Surrogate-model predictions

Crystal & Theory & Remark & Result \\
\hline
C2221 Y3TaO7(110) on F-43m BeSe(111)A & estimated r2SCAN+rVV10 & - & ideal work of separation (W$_{sep}$) 1.89 J m⁻² \\
hexagonal Li$_{3}$As(0001) deposited on antifluorite Li$_{2}$O(111) & estimated r2SCAN+rVV10 & - & ideal work of separation (W$_{sep}$) 0.6 J m⁻² \\
Fm-3m Cs2PbCl6(110) on Fd-3m La2Hf2O7(110) & estimated r2SCAN+rVV10 & - & ideal work of separation (W$_{sep}$) 0.75 J m⁻² \\
Ni(001) coating on NaF(110) (rock salt structure) & estimated r2SCAN+rVV10 & this method failed a lab check: a work of adhesion's change between two substrates & separation work 0.68 J m⁻² \\
α-Pa(101) deposited on hexagonal AlN(11-20) & estimated r2SCAN+rVV10 & this method failed a lab check: work of separation & ideal work of separation (W$_{sep}$) 3.13 J m⁻² \\
cubic PbTiO$_{3}$(110) deposited on cubic LiBr(100) & estimated r2SCAN+rVV10 & - & ideal work of separation (W$_{sep}$) 0.65 J m⁻² \\
TiSi$_{2}$(111) [Fddd] deposited on body-centered tetragonal In(101) & estimated r2SCAN+rVV10 & - & ideal work of separation (W$_{sep}$) 1.23 J m⁻² \\
C15 PrMg$_{2}$(111) deposited on rhombohedral B$_{6}$As(01-12) & estimated r2SCAN+rVV10 & this method failed a lab check: work of separation & ideal work of separation (W$_{sep}$) 2.86 J m⁻² \\